Calculated results with some random noise added

HfSiO4 (space group I41/amd), Ti on Hf's site next to interstitial H
functional: approximate HSE06 hybrid DFT
binding energy (positive if they attract) (between neutral defects): 3.57 eV

Cu₂O (space group No. 224), sodium–chlorine defect pair (NaCu–ClO)
functional: approximate HSE06 hybrid DFT
binding energy (positive if they attract) (between neutral defects): 0.27 eV

polar orthorhombic HfO₂ (space group No. 29), hydrogen–tantalum defect pair (Hᵢ–Ta_Hf)
functional: approximate HSE06 hybrid DFT
binding energy (positive if they attract) (Ta_Hf(-2) + H_i(-1) → Ta_Hf–H_i(-3)): 0.43 eV

wurtzite GaN (space group P63mc), Mn on Ga's site next to Sc on Ga's site
functional: approximate HSE06 hybrid DFT
binding energy (positive if they attract) (between neutral defects): 0.7 eV

wurtzite ZnO (space group P63mc), F on O's site next to Na on Zn's site
functional: approximate HSE06 hybrid DFT
remark: a level of Na_Zn may be missing
binding energy (positive if they attract) (Fermi level at the valence band's top): 0.91 eV

4H-CSi, silicon–gallium defect pair (SiC–GaSi)
functional: approximate HSE06 hybrid DFT
remark: Ga_Si–Si_C can rearrange into a lower defect
binding energy (positive if they attract) (Ga_Si(-1) + Si_C(0) → Ga_Si–Si_C(-1)): 0.06 eV

diamond (C), carbon–aluminum defect pair (Cᵢ–Al_C)
functional: approximate HSE06 hybrid DFT
binding energy (positive if they attract) (Al_C(-1) + C_i(+1) → Al_C–C_i(0)): 2.6 eV

GaP, vacancy–nitrogen defect pair (VGa–NP)
functional: approximate HSE06 hybrid DFT
remark: N_P–v_Ga can rearrange into a lower defect; v_Ga can rearrange into a lower defect
binding energy (positive if they attract) (N_P(0) + v_Ga(-3) → N_P–v_Ga(-3)): 0.44 eV

β-Ga₂O₃, sulfur–iron defect pair (SO–FeGa)
functional: approximate HSE06 hybrid DFT
binding energy (positive if they attract) (Fe_Ga(0) + S_O(+2) → Fe_Ga–S_O(+2)): 0.15 eV

cubic O₃Y₂ (space group No. 206), hydrogen–calcium defect pair (Hᵢ–Ca_Y)
functional: approximate HSE06 hybrid DFT
binding energy (positive if they attract) (Ca_Y(0) + H_i(+1) → Ca_Y–H_i(+1)): 0.47 eV

HfZrO4 (space group Pc), Ti on Hf's site next to interstitial H, an ordered alloy
functional: approximate HSE06 hybrid DFT
binding energy (positive if they attract) (Ti_Hf(0) + H_i(+1) → Ti_Hf–H_i(+1)): 0.42 eV

hexagonal La₂O₃, strontium–nitrogen defect pair (SrLa–NO)
functional: approximate HSE06 hybrid DFT
remark: the host may rearrange around N_O–Sr_La(0)
binding energy (positive if they attract) (between neutral defects): 2.02 eV

rhombohedral perovskite AlLaO₃, vacancy–hafnium defect pair (VLa–HfAl)
functional: approximate HSE06 hybrid DFT
remark: the host may rearrange around Hf_Al–v_La(0)
binding energy (positive if they attract) (Hf_Al(+1) + v_La(-1) → Hf_Al–v_La(0)): 0.61 eV

Si, gallium–carbon defect pair (GaSi–CSi)
functional: approximate HSE06 hybrid DFT
binding energy (positive if they attract) (between neutral defects): 0.21 eV

2H-MoS₂, selenium–carbon defect pair (SeS–CS)
functional: approximate HSE06 hybrid DFT
binding energy (positive if they attract) (Fermi level at the valence band's top): 0.27 eV

corundum (Al₂O₃), oxygen–fluorine defect pair (Oᵢ–F_O)
functional: approximate HSE06 hybrid DFT
remark: F_O–O_i(-1) has rearranged away from the named sites
binding energy (positive if they attract) (Fermi level at mid-gap): 3.23 eV

GaSb, hydrogen–zinc defect pair (Hᵢ–Zn_Ga)
functional: approximate HSE06 hybrid DFT
remark: the host may rearrange around H_i(-1)
binding energy (positive if they attract) (Fermi level at the conduction band's bottom): 0.04 eV

2H-Se₂W, oxygen–molybdenum defect pair (OSe–MoW)
functional: approximate HSE06 hybrid DFT
binding energy (positive if they attract) (Fermi level at mid-gap): -0.38 eV

zinc-blende SiGe (space group F-43m), As on Si's site next to B on Ge's site, an ordered alloy
functional: approximate HSE06 hybrid DFT
binding energy (positive if they attract) (between neutral defects): 1.19 eV

rutile O₂Ti, fluorine–fluorine defect pair (FO–FO)
functional: approximate HSE06 hybrid DFT
remark: sensitive to the host's soft mode
binding energy (positive if they attract) (F_O(0) + F_O(0) → F_O–F_O(0)): 0.17 eV

antiferrodistortive O₃SrTi, scandium–lanthanum defect pair (ScTi–LaSr)
functional: approximate HSE06 hybrid DFT
remark: sensitive to the host's soft mode; the perfect host can distort, which the reference lacks
binding energy (positive if they attract) (Fermi level at mid-gap): -0.16 eV

AlAs, vacancy–beryllium defect pair (VAl–BeAl)
functional: approximate HSE06 hybrid DFT
remark: Be_Al–v_Al can rearrange into a lower defect; v_Al can rearrange into a lower defect
binding energy (positive if they attract) (Be_Al(-1) + v_Al(-2) → Be_Al–v_Al(-3)): -0.59 eV

zinc-blende GaAs (space group F-43m), Cu on Ga's site next to Si on As's site
functional: approximate HSE06 hybrid DFT
remark: Cu_Ga–Si_As can rearrange into a lower defect
binding energy (positive if they attract) (Cu_Ga(-2) + Si_As(-1) → Cu_Ga–Si_As(-3)): -0.9 eV

bromellite (BeO), beryllium divacancy (VBe–VBe)
functional: approximate HSE06 hybrid DFT
remark: v_Be–v_Be(-4) may not be converged; v_Be–v_Be can rearrange into a lower defect
binding energy (positive if they attract) (v_Be(-2) + v_Be(-2) → v_Be–v_Be(-4)): -2.49 eV